At the ML-hybrid DFT (HSE06) level, HoS2 (space group C2/m) (remark: 4f levels left out) shows an estimated VBM–CBM gap of 2.50 eV.
According to ML-DD-RSH-CAM with spin-orbit coupling, PbNb3Zn8Te12 (space group P1) has an estimated VBM–CBM gap of 0.84 eV.
According to ML-hybrid DFT (HSE06), Zn3Co2H10C35N5O20 (space group P3) has an estimated VBM–CBM gap of 3.16 eV.
At the ML-hybrid DFT (HSE06) level, BaAl8V4O17 (space group P63/mmc) shows an estimated VBM–CBM gap of 2.96 eV.
According to ML-hybrid DFT (HSE06), Y2ThSiON4 (space group Cmc21) has an estimated VBM–CBM gap of 2.97 eV.
According to ML-hybrid DFT (HSE06), Sc4BiSb3 (space group I4/mmm) has an estimated VBM–CBM gap of 0.00 eV.
At the ML-hybrid DFT (HSE06) level, Ti3WN6 (space group R-3) shows an estimated VBM–CBM gap of 1.53 eV.
According to ML-hybrid DFT (HSE06), C18H14N4OS (space group P21) has an estimated VBM–CBM gap of 3.34 eV.